ML estimates for possibly hypothetical materials.

Compound & Space group & System & Functional & VBM depth below vacuum [eV] \\
\hline
SrCaZn$_{14}$Te$_{16}$ & No. 216 & (110) surface, from the bulk band edges & ML-r2SCAN+rVV10 & 5.23 \\
Sr2Si & Pnma & (100) surface, from the bulk band edges & ML-r²SCAN & 2.23 \\
Mg6SnV4O18 & R-3m & (0001) surface, from the bulk band edges & ML-HSE & 9.18 \\
CsGdSe$_{2}$ & No. 166 & (0001) surface, from the bulk band edges & ML-r2SCAN+rVV10 & 1.81 \\
SiSeS & No. 24 & (011) surface, from the bulk band edges & ML-HSE & 7.32 \\
RbGdS2 & R-3m & (10-10) surface, from the bulk band edges & ML-r2SCAN+rVV10 & 4.72 \\
Mg2PdTe2 & I-42d & (110) surface, from the bulk band edges & ML-HSE & 4.82 \\
SrZr4(AsO4)6 & R-3 & (10-11) surface, from the bulk band edges & ML-r²SCAN & 8.24 \\